A fitted model's guesses for real and hypothetical materials (not calculations).

compound	space group	method	remark	highest Γ-point phonon frequency [cm⁻¹]
LaMg2ScCu2Te6	P21	ML-DFT-r2SCAN	without LO-TO splitting	263
C12H20S6	P21/m	ML-r²SCAN+rVV10	without LO-TO splitting	3067
lithium chromium tantalum oxide Li4CrTaO6	C2	ML-r²SCAN+U	without LO-TO splitting	734
LiCo4Sn5 intermetallic	P4/mmm	ML-DFT-r2SCAN	without LO-TO splitting	279
Sn2OIF	Ama2	ML-DFT-r2SCAN	without LO-TO splitting	506
scandium telluride ScTe	P63/mmc	ML-r²SCAN+rVV10	without LO-TO splitting	227
β-AlH3	-	ML-DFT-r2SCAN	without LO-TO splitting	1999
Sc3O4Cl	Cm	ML-DFT-r2SCAN	without LO-TO splitting	647
copper scandium indium sulfide CuSc2InS4	Cmcm	ML-r²SCAN+rVV10	without LO-TO splitting	362
thulium actinium oxide TmAcO3	Pnma	ML-DFT-r2SCAN	without LO-TO splitting	630
beryllium phosphide Be3P4	Pccn	ML-DFT-r2SCAN	without LO-TO splitting	652
potassium nickel chloride KNiCl3	P63cm	ML-r²SCAN+U	without LO-TO splitting	298
K2Na8Al10HfSi9O40	P1	ML-DFT-HSE06	without LO-TO splitting	1153
TaW3 intermetallic	Cmcm	ML-DFT-r2SCAN	without LO-TO splitting	222
calcium manganese iron oxide Ca5Mn4FeO10	C2/m	ML-r²SCAN+U	without LO-TO splitting	539
Pb4SAs3	Pm-3m	ML-r²SCAN+rVV10	without LO-TO splitting	141
CaAgCoF6	P212121	ML-r²SCAN+U+rVV10	without LO-TO splitting	546
AgBiSF2	Cmcm	ML-DFT-r2SCAN	without LO-TO splitting	385
calcium gallium nitride Ca3Ga2N4	C2/c	ML-DFT-r2SCAN	without LO-TO splitting	658
Sc7Ga(AsO4)8	I-42m	ML-DFT-r2SCAN	without LO-TO splitting	901
C6H15SSb	P31c	ML-r²SCAN+rVV10	without LO-TO splitting	3238
tin nickel nitride Sn2Ni3N8	P2/m	ML-r²SCAN+U	without LO-TO splitting	1791
AcScRh2O6	P21/c	ML-DFT-r2SCAN	without LO-TO splitting	644
barium molybdenum selenide Ba3MoSe6	Cmc21	ML-DFT-r2SCAN	without LO-TO splitting	315